Crystal & Space group & Method & Strongest infrared line [cm-1] \\
\hline
AcTa$_{3}$S$_{6}$ & #193 & ML-r2SCAN & 288 \\